Estimates for ideal, clean interfaces

[ML-r²SCAN+rVV10] RuB2(110)/MgS(100) (remark: this method failed a lab check: work of separation): ideal work of separation = 0.9 J m⁻²
[ML-r²SCAN+rVV10] P-6m2 MoC(11-20) on Pmmn Ag3Sn(021): ideal work of separation = 2.3 J m⁻²
[ML-r²SCAN+rVV10] Pm(0001)/LiI(100) (remark: this method failed a lab check: work of separation): ideal work of separation = 0.7 J m⁻²
[ML-r²SCAN+rVV10] Ni3C(10-14)/AuSn(10-11): ideal work of separation = 3.3 J m⁻²
[ML-r²SCAN+rVV10] Ag(111)/BaTe(100) (remark: this method failed a lab check: work of separation): ideal work of separation = 0.7 J m⁻²
[ML-r²SCAN+rVV10] Cd(0001) on LiGaO2(100) (β-NaFeO2 structure) (remark: this method failed a lab check: a work of adhesion's change between two substrates): ideal work of separation = 1.1 J m⁻²
[ML-r²SCAN+rVV10] VIr3(100)/Sc2S3(001) (remark: this method failed a lab check: work of separation): ideal work of separation = 2 J m⁻²
[ML-r²SCAN+rVV10] FeSn(0001)/BeO(11-20) (remark: this method failed a lab check: work of separation): ideal work of separation = 0.8 J m⁻²
[ML-r²SCAN+rVV10] α-W(111)/TaC(100): ideal work of separation = 3.4 J m⁻²
[ML-r²SCAN+rVV10] P-3m1 HfTe2(0001) on P4mm PbTiO3(100) (remark: this method failed a lab check: work of separation): ideal work of separation = 0.4 J m⁻²
[ML-r²SCAN+rVV10] P63/mmc Dy(0001) on R3m MoS2(0001) (remark: this method failed a lab check: work of separation): ideal work of separation = 1.8 J m⁻²
[ML-r²SCAN+rVV10] Tc(0001)/Sr3SiO(100) (remark: this method failed a lab check: work of separation): ideal work of separation = 1.7 J m⁻²
[ML-r²SCAN+rVV10] interface between Na(110) and Al2O3(100) (β-gallia structure) (remark: this method failed a lab check: a work of adhesion's change between two substrates): ideal work of separation = 0.4 J m⁻²
[ML-r²SCAN+rVV10] Pm-3m ZrRu(110) on R-3m LaCuO2(01-12) (remark: this method failed a lab check: work of separation): ideal work of separation = 1.9 J m⁻²
[ML-r²SCAN+rVV10] Cr5B3(101)/LiF(100) (remark: this method failed a lab check: work of separation): ideal work of separation = 0.7 J m⁻²
[ML-r²SCAN+rVV10] F-43m NiMnSb(100) on P6/mmm LaGa2(10-12): ideal work of separation = 2.6 J m⁻²
[ML-r²SCAN+rVV10] Sb2Te2Se(0001)/MgPdF6(0001): ideal work of separation = 0.6 J m⁻²
[ML-r²SCAN+rVV10] Pbcn W2C(010) on Fdd2 PdF4(010) (remark: this method failed a lab check: work of separation): ideal work of separation = 5.6 J m⁻²
[ML-r²SCAN+rVV10] I4/mmm Sr4As2O(001) on Fm-3m KCl(100): ideal work of separation = 0.3 J m⁻²
[ML-r²SCAN+rVV10] Sn(110)/Bi2Te3(0001) (remark: this method failed a lab check: work of separation): ideal work of separation = 0.4 J m⁻²
[ML-r²SCAN+rVV10] P6/mmm LaCu2(0001) on Fm-3m TbTe(100): ideal work of separation = 1.4 J m⁻²
[ML-r²SCAN+rVV10] Ti2InN(0001)/GeSe(001) (remark: this method failed a lab check: work of separation): ideal work of separation = 2.9 J m⁻²
[ML-r²SCAN+rVV10] GeS(001)/CaPtO3(110): ideal work of separation = 1.8 J m⁻²
[ML-r²SCAN+rVV10] NbB2(0001)/Ti3InN(110): ideal work of separation = 6.1 J m⁻²